Machine-learning estimates, not calculations

formula; space group; case; theory; remark; result
polar orthorhombic HfO2; -; I_O-V_Hf pair; estimated HSE06; -; binding energy (positive if they attract) (Fermi level at the host's own trapped hole's level) 5.23 eV
monoclinic ZrO2; P21/c; arsenic substituting for zirconium paired with substitutional magnesium on the zirconium sublattice; ML-estimated HSE06; shallow levels aren't counted; -3/-5 level below the conduction band minimum 0.25 eV
θ-Al2O3; -; vacancy on the O site beside Br at an O site; ML-predicted HSE06; -; complex binding energy for total charge -1 1.24 eV
4H-SiC; -; arsenic at a silicon site next to substitutional nitrogen on the silicon sublattice; ML-predicted HSE06; shallow levels aren't counted; thermodynamic charge transition level (+2/+1) from the valence band 1.39 eV
β-Ga2O3; C2/m; Cr_i-Ga_i pair; ML-HSE06; shallow levels aren't counted; thermodynamic +3/+1 level above the valence band 3.46 eV
diamond cubic Si; -; Ga_Si-P_Si pair; surrogate HSE06; -; binding energy when E_F lies at mid-gap 0.78 eV